compound & symmetry & theory & σ_abs/V for a small spherical nanoparticle in water at λ = 400–700 nm [μm²/μm³] \\
\hline
Sc2Ga2Al & Fdd2, No. 43 & ML-DFT-r2SCAN & 17 \\